Machine-learning estimates, not calculations

At the ML-HSE06 level, the V_Hf-N_i complex in polar orthorhombic HfO2 (Pca21) shows a binding energy (positive if they attract) (v_Hf(-4) + N_i(-1) → v_Hf–N_i(-5)) of -0.14 eV.